Estimates, from a fitted model

Table. ML-estimated maximum zone-centre phonon frequency [cm⁻¹].
BaTi6Ge6Pb2O27 940
LiGaC 610
Cr4BIr2 540
KC2IN2 2200
YMoO3 660
YbSn2Pd2 200
Ba2NiS3 350
Ca9HgGe4N4 520